Estimated by a model fitted to DFT

Mo on Hf's site next to interstitial F in ferroelectric orthorhombic HfO2 was studied in surrogate HSE06 (remark: shallow levels aren't counted), where its transition level above valence band (-2/-3) equals 5.26 eV.